Approximate values: calculated results with some random noise added.

With the approximate DFT-HSE06 functional, the binding energy (positive if they attract) (between neutral defects) for the La–Y complex (La_Hf–Y_Hf) in ordered Hf0.5Zr0.5O2 (Pc, an ordered alloy) works out to 0.84 eV.
With the approximate DFT-HSE06 functional, the binding energy (positive if they attract) (between neutral defects) for B on Si's site next to a vacancy of Ge in zinc-blende SiGe (F-43m, an ordered alloy) (remark: B_Si–v_Ge(0) can rearrange into a lower defect; B_Si(-1) can rearrange into a lower defect; v_Ge(0) can rearrange into a lower defect) works out to about 0.43 eV.
With approximate DFT-HSE06, the binding energy (positive if they attract) (between neutral defects) for the C–Na complex (C_Si–Na_i) in low quartz (SiO2) (remark: C_Si–Na_i can rearrange into a lower defect) is about 1.7 eV.
With approximate DFT-HSE06, the binding energy (positive if they attract) (between neutral defects) for the Si–Sr complex (Si_Hf–Sr_Hf) in monoclinic HfO2 (P2_1/c) (remark: the host may rearrange around Si_Hf–Sr_Hf(0); the host may rearrange around Sr_Hf(0)) is about 1.97 eV.
Result for the Zr–vacancy complex (Zr_Ga–V_O) in beta-Ga2O3 (C2/m), approximate DFT-HSE06 level, binding energy (positive if they attract) (between neutral defects): about -0.40 eV.
In the case of the Zr–vacancy complex (Zr_La–V_La) in hexagonal La2O3 (remark: the host may rearrange around Zr_La–v_La(0); a level of Zr_La(0) may be missing; the host may rearrange around v_La(0)), the binding energy (positive if they attract) (between neutral defects) from approximate DFT-HSE06 is 4.25 eV.
The short answer is that the approximate DFT-HSE06 binding energy (positive if they attract) (between neutral defects) for the Ga–Se complex (Ga_As–Se_As) in GaAs is about 1.47 eV.
Q: What is the approximate DFT-HSE06 binding energy (positive if they attract) (between neutral defects) for B on Si's site next to Mg on Si's site in α-quartz SiO2 (P3221) (remark: the host may rearrange around Mg_Si(0))? A: 3.08 eV.
Going by approximate DFT-HSE06, the binding energy (positive if they attract) (between neutral defects) for the Y–Y complex (Y_Hf–Y_Zr) in ordered Hf0.5Zr0.5O2 (Pc, an ordered alloy) should be about 0.38 eV.
Modelling the C–Ga complex (C_N–Ga_Al) in AlN with approximate DFT-HSE06, one finds that the binding energy (positive if they attract) (between neutral defects) is about 0.22 eV.
System: the P–Sn complex (P_Si–Sn_Si) in alpha-quartz SiO2 (P3_221); functional: approximate DFT-HSE06; binding energy (positive if they attract) (between neutral defects): 1.35 eV.
Going by approximate DFT-HSE06, the binding energy (positive if they attract) (between neutral defects) for the Ti–vacancy complex (Ti_Hf–V_O) in ferroelectric orthorhombic HfO2 should be about 0.60 eV.
Next is the In–H complex (In_Si–H_i) in Si, where approximate DFT-HSE06 puts the binding energy (positive if they attract) (between neutral defects) at about 2.08 eV.
What does approximate DFT-HSE06 give for the binding energy (positive if they attract) (between neutral defects) of the Ca–Zr complex (Ca_Ga–Zr_Ga) in β-Ga2O3? 3.96 eV.
